Machine-learning estimates for known or invented materials (not calculations).

- InN2SbZr4 (P-6m2): ML-revTPSS enthalpy of formation -1.22 eV per atom
- CaCuS2ScTe (Cmcm), fluorine at the tellurium position: ML-r2SCAN+rVV10 with HSE06 band edges (remark: further charges may be stable) (0/−) CTL above the VBM 0.99 eV
- In0.5Ga0.5P/Al0.125Ga0.875As0.875Sb0.125 heterojunction, coherently strained to (001)-oriented In0.25Ga0.75P: ML-HSE06+SOC (remark: this method failed a lab check) barrier height for electrons going from In0.5Ga0.5P to Al0.125Ga0.875As0.875Sb0.125 -0.05 eV
- SnMoO3 (R3m): ML-r2SCAN+rVV10 enthalpy of formation -1.75 eV per atom
- PTe4Y5 (I4/mmm): ML-PBEsol+SOC electrical resistivity at 300 K 42.3 micro-ohm cm
- La2HfVO6 (P21/c), (111) surface: ML-r²SCAN ionisation energy 3.07 eV
- O7Ta2Th (C2/m): ML-r²SCAN high-frequency dielectric constant 4.99
- Ca2PuSe4Sr(001) (P2/m): ML-r²SCAN surface formation energy 0.80 J/m²
- CuLaSe2 (P3m1): ML-r²SCAN static relative permittivity 16.0
- Au(111) on LiNbO3(11−20) (lithium niobate structure): ML-r2SCAN+rVV10 with HSE06 band edges electron barrier height 1.26 eV
- K3OCl (Pm-3m): ML-r²SCAN static relative permittivity 12.0
- cubic HfB12 (100) deposited on tetragonal RuO2 (100), coincidence cell 4: ML-r2SCAN+rVV10 (remark: this method failed a lab check) separation work 3.63 J/m²